Approximate values from a learned model (not simulated directly)

ML-r²SCAN+rVV10 run on Hf0.37La0.33Lu0.3O1.421N0.176 glass (remark: a learned potential made the glass) finished: formation energy relative to the pure elements = -3.51 eV atom⁻¹
ML-r²SCAN with HSE06 band edges run on Y2ZnS4 [Pnma], Mg replacing Y (MgY), in the growth that favours it most (remark: further charges may be stable) finished: midgap formation energy = 0.19 eV
ML-DFT-r2SCAN run on Sc2CrAlC(113) [P4/mmm] finished: electron work function = 3.55 eV
ML-r²SCAN+rVV10 run on Si0.89Ta0.11O1.761N0.196 glass (remark: a learned potential made the glass) finished: density = 2.97 g/cc
ML-r²SCAN with HSE06 band edges run on Sc5Si3 contact to Si (110), with interfacial Ge (remark: this method failed a lab check) finished: electron Schottky barrier = 0.25 eV
ML-r²SCAN+rVV10 run on PtCrTe4 [Pmmm] finished: bulk modulus = 47.5 GPa
ML-DFT-PBEsol run on Pt5Ir [P-62m] finished: ρ(300 K) = 24.3 micro-ohm cm
ML-r²SCAN+U run on MnSiO3 [R-3] (remark: without LO-TO splitting) finished: top zone-centre optical mode = 799 cm-1
ML-DFT-r2SCAN run on MgCu3 [Pm-3m] finished: shear modulus μ = 37.9 GPa
ML-r²SCAN+rVV10 run on Ba3La15Ce5Te24Pb(10-12) [P63/mmc] finished: electron work function = 3.15 eV
ML-DFT-HSE06 run on Co6Ge2Si [Amm2] finished: predicted VBM–CBM gap = 0.00 eV
ML-r²SCAN+rVV10 run on Mo2Cr(10-11) [P-3m1] finished: electron work function = 4.08 eV
an ML model of a dielectric-dependent hybrid with spin–orbit coupling run on β-Ga1.75In0.25O3–β-AlGa0.5In0.5O3 heterointerface on β-Al0.75In0.5Ga0.75O3(010) (remark: this method failed a lab check) finished: conduction band offset ΔEc (positive if lower in the first layer) = 0.30 eV
ML-DFT-r2SCAN run on Cu2Zn2O3 [P63mc] finished: static dielectric constant κ = 10.6
ML-r²SCAN+rVV10 run on BaSrAgBi [Cc] finished: electron band mass = 0.29 mₑ
ML-r²SCAN+rVV10 run on Cs2Rb11Ag2As5 [P63/mmc], neutral Ag vacancy, Ag-rich finished: ΔEf = 1.08 eV